These calculated values have been blurred a little, so none is exact

Compound	Symmetry	System	Method	Remark	Result
monoclinic HfO2	P21/c	tungsten on the hafnium site beside a strontium atom occupying a hafnium site	approximate HSE06	-	ε(0/-1) − E_V 3.21 eV
HfZrO4	Pc	substitutional Ti on the Hf sublattice beside La in place of one Zr atom, an ordered alloy	approximate HSE06	the host may rearrange around La_Zr–Ti_Hf(+1)	+1/0 charge-state transition energy above the VBM 1.04 eV